Rough figures, taken from calculations and perturbed at random

polar orthorhombic hafnium oxide (space group Pca2_1, orthorhombic), nearest-neighbor C_O–Si_Hf pair; approximate HSE06 hybrid DFT (remark: the host may rearrange around C_O–Si_Hf(+6); C_O–Si_Hf(+6) may not be converged; the host may rearrange around C_O(+6); C_O(+6) may not be converged); pair binding energy (positive = bound) for Fermi level at the host's own trapped hole's level 1.29 eV